Estimates, from a fitted model

Columns: ML-estimated fundamental band gap [eV]; ML-estimated bulk modulus [gigapascals]; ML-estimated T_m [K]
AgAlS₁.₉Te₀.₁ is 3.18 68 1300
TlCuSe3Bi is 0.54 33 830
Ce₀.₆I₂.₄Te₄ (space group #62) is 0.99 19 810
Ce₀.₁CuGeLa₂.₉Se₇ is 1.92 57 1400
Cd0.1Hg0.9Te (space group F-43m) is 0.15 43 910
SmNb₀.₄Ta₀.₆O₄ is 4.53 160 2100
Mn₃MoO₆ is 2.15 120 1500
GdH₂BrO₅ is 4.95 54 870
FeGa₁.₄₈Al₁.₅₂ is 0.26 100 1100
MoNa₈O₄N₂ is 2.47 40 1000
Sb₁.₉₈Ni₀.₀₂S₃ is 1.67 27 820
K3Dy2In9S18 is 2.25 42 1300
AgSb0.9Ga0.1Se2 is 0.93 43 850
CaSc₀.₁In₁.₉O₄ is 4.01 160 2100
Cu₂GeSe₁.₅Te₁.₅ is 0.58 60 920
Y0.995La0.005PS4 is 3.09 45 1300
Sr₂Cd₀.₂₅Ca₀.₇₅TeO₆ is 4.08 120 2100
Al0.1Ga0.9P is 2.28 90 1600
Pr3Bi(SeO)3 (space group P-1) is 1.17 71 1700
Cs3GaSe3 is 2.94 15 980
Hg₃PS₄Br is 2.58 31 800
In₁.₈Cu₀.₄₇Se₂.₅₃ is 1.02 41 1200
Ba₄ICl₃O₄ is 3.75 39 1400
RbTl₀.₉Cl₂.₉F₀.₁ is 2.51 16 610
Cl₉PSe (space group #46) is 3.03 9 310
Nd₁.₆₉Pd₀.₃₁N₀.₆₆O₂.₂₈ is 1.61 140 2100
Rb₂SnBr₃F₃ (space group #225) is 3.35 16 770
Ta₂PbO₆ is 3.33 150 1900
Sn₀.₉₆Ba₀.₀₄Te is 0.26 38 1100
Fe₁.₉₃Ni₁.₀₇P₂O₈ is 3.10 90 1300
Dy₀.₉₅Lu₀.₀₅H₃ is 2.47 90 1400